Estimates only: a machine-learned model predicted what each named method would give, and no value below is a calculation or measurement. Some random noise has been added.

Density functional theory with ML-estimated HSE puts the binding energy Eb (energy cost of separating the pair) for neutral defects for the Sn_Ge–Ta_Ge pair in zinc blende GeSi (F-43m, #216, an ordered alloy) at 0.3 eV.
Within the ML-estimated HSE approximation, the attachment energy (one extra neutral interstitial joining a neutral cluster, positive if bound) for the complex formed when an extra Al atom between lattice sites joins the dopant-decorated vacancy Al4V in Ge takes the value 2.2 eV.
Within ML-estimated HSE, the complex binding energy for neutral defects (isolated defects minus complex) for Zr at an interstitial site next to Ni at an interstitial site in diamond-cubic germanium (Fd$\bar{3}$m, #227) comes to 1.07 eV.
Here the complex binding energy (positive if bound) for neutral pair from neutral constituents for interstitial Mn next to interstitial Ni in diamond cubic Si (Fd-3m) is given by ML-estimated HSE as 1.35 eV.
The interstitial trapping energy (energy before capture minus energy after, neutral charge states throughout) that ML-estimated HSE assigns to the C_i defect added to the vacancy-dopant cluster C4V in α-germanium is about 3.6 eV.
For Zn on Ge's site next to interstitial W in diamond-cubic Ge (Fd-3m), the complex binding energy (neutral defects, energy released on pairing) at the ML-estimated HSE level of theory is about 1.5 eV.
In the ML-estimated HSE description of one Zn atom in an interstitial position held at a vacant site bordered by four Zn in substitutional positions in α-Ge, the capture energy (drop in energy on adding one neutral interstitial to the neutral cluster) is 2.9 eV.
Based on ML-estimated HSE, the E_bind (positive if bound) for neutral defects for La on Ge's site next to interstitial Nb in diamond-cubic Ge (Fd-3m) is estimated at about 1.92 eV.
Density functional theory with ML-estimated HSE puts the binding energy (positive if they attract) (between neutral defects) for a Si vacancy next to Sb on the Si site in zinc blende GeSi (ordered alloy) at about 1.09 eV.
Checked the ML-estimated HSE sequential binding energy (energy with which the preformed neutral cluster holds one further neutral interstitial) for the complex formed when Ru at an interstitial site joins a single Ge4V defect in diamond cubic Si (Fd-3m, cubic) and got 3.29 eV.
